Compound  Symmetry  Functional  Young modulus [GPa]
triclinic Cr3Ni16O22V  #1  ML-r²SCAN+U+rVV10  237